- Tb2CuO4 (P21), at 300 K: ML-r2SCAN meta-GGA κ_L (isotopically pure) 4.8 W m⁻¹ K⁻¹
- Sn4Ac2GeC (P-6, hexagonal): ML-r2SCAN+rVV10 bulk modulus 60 GPa
- In3Ir2P2 (Cmcm), (170) surface: ML-r2SCAN meta-GGA E_vac − E_F 4.38 eV
- YKSiS4 (P21, monoclinic), potassium vacancy, in the growth that favours it most: ML-r2SCAN with HSE06 band edges (remark: further charges may be stable) formation energy with the Fermi level at midgap -0.10 eV
- rhombohedral RbTmO2(10-11)/cubic ZnAl2O4(110) heterojunction, fit 2: ML-r2SCAN+rVV10 with HSE06 band edges (remark: 4f levels left out) ΔE_v (RbTmO2 relative to ZnAl2O4) 0.90 eV
- CdY2B2 (Cmmm, orthorhombic): ML-r2SCAN meta-GGA modulus of rigidity (G) 57 GPa
- NaSi3As3 (Cmc21, orthorhombic): ML-r2SCAN+rVV10 effective mass of electrons 0.43 m_0
- AlH8C6O4 (Cmcm, orthorhombic): ML-r2SCAN+rVV10 bulk modulus 20.1 GPa
- rutile RuO2(101)/spinel MgIn2S4(100): ML-r2SCAN+rVV10 (remark: this method failed a lab check) separation work 1.01 J/m^2
- Nb4SrO11 (P6322, hexagonal): ML-r2SCAN meta-GGA ΔE_f -3.04 eV/atom
- Sb(0001) on top of LiTaO3(10−10): ML-r2SCAN+rVV10 with HSE06 band edges Schottky barrier Φ_n 1.78 eV
- Y2Ba2O5 (C2/m, monoclinic): ML-HSE06 hybrid DFT estimated E_g 4.33 eV
- amorphous Al0.67Sr0.24Si0.09O1.43: ML-r2SCAN meta-GGA (remark: a learned potential made the glass) estimated bandgap with tail states 4.05 eV
- RbRhSeS (R3m), Co on Se's site: ML-r2SCAN+rVV10 with HSE06 band edges (remark: further charges may be stable) transition level ε(0/-) measured from the VBM 1.07 eV
- InGa5O6H6F12 (P-3, trigonal): ML-HSE06 hybrid DFT estimated E_g 5.60 eV
- amorphous Co64Ni20P16: ML-r2SCAN meta-GGA (remark: a learned potential made the glass) density ρ 8.30 g/cm^3